None of the values below was calculated or measured; each is a machine-learned estimate of what the named method would yield. Some random noise has been added.

The entry for a nearest-neighbor Pd$_{Ge}$–P$_{Si}$ pair in zinc-blende SiGe (modeled as an ordered alloy) records the surrogate HSE06 hybrid DFT E$_{b}$ for neutral defects (positive means attraction) as 2.03 eV.
Note that the surrogate HSE06 hybrid DFT binding energy (positive if they attract) (between neutral defects) for a defect pair of Mo at an interstitial site and Ba on the Al site in rhombohedral lanthanum aluminate (R-3c) is about 4.6 eV.
At the surrogate HSE06 hybrid DFT level, the binding energy (positive if they attract) (between neutral defects) for the (Pt_i–As_S) defect complex in zinc-blende ZnS is about 3.07 eV.
Entry for a Nb-for-Ga substitution next to a S-for-N substitution in wurtzite gallium nitride: surrogate HSE06 hybrid DFT binding energy (positive if they attract) (between neutral defects) = -0.13 eV.
Method: surrogate r2SCAN meta-GGA; property: relaxed work of separation; structure: nickel(111) in contact with rutile-type tin dioxide (110) across an interface containing Al at a dose of 5.8e14 cm^-2 (remark: not checked against measurements); value: 2.1 J/m^2.
Going by surrogate r2SCAN meta-GGA, the interfacial segregation energy for a single Ag interstitial placed at the Ir2Si-on-germanium(110) interface (remark: an idealized interface) should be about -2.5 eV.
Surrogate r2SCAN meta-GGA | Cl at an interstitial site at the silicon(110) face beneath a layer of vanadium (remark: an idealized interface) | segregation energy per dopant atom | -3.58 eV
Turning to the Ga3V cluster in Ge (germanium) after capturing an extra Mn atom between lattice sites (remark: all defects neutral), the surrogate HSE06 hybrid DFT interstitial-to-cluster binding energy amounts to about 2.9 eV.
In the surrogate r2SCAN meta-GGA description of an overlayer of tungsten(110) on niobium monoxide-type niobium monoxide (110) with B at 8.0 atoms per nm² at the buried interface (remark: not checked against measurements), the relaxed separation energy per unit area is 3.82 J/m^2.
The surrogate HSE06 hybrid DFT value of the binding energy (positive if they attract) (between neutral defects) for a Sb atom occupying an O lattice site paired with an O-site vacancy in rhombohedral lanthanum aluminium oxide (R-3c) is 4.3 eV.
For a single O interstitial bound to a vacant site bordered by two Se in substitutional positions in diamond cubic Si (Fd-3m), the surrogate HSE06 hybrid DFT trap binding energy (last interstitial only, all species neutral, positive if trapped) is about 2.77 eV.
The value we adopt for the surrogate r2SCAN meta-GGA solute segregation energy (energy with the dopant at its preferred interface site less that with it in the semiconductor) of B substituting for Si placed at the palladium monosilicide-on-silicon(110) interface (remark: an idealized interface) is -0.5 eV.
Applied to the iridium(111)/rock salt-type strontium oxide (110) interface after the addition of N at 14.3 atoms per nm² (remark: not checked against measurements), surrogate r2SCAN meta-GGA gives the work of separation after relaxation as 0.1 J/m^2.
As for palladium on SiGe(110) with an interstitial H atom at the interface (remark: an idealized interface), the best-site segregation energy (interface minus semiconductor interior) with surrogate r2SCAN meta-GGA comes out at -0.7 eV.
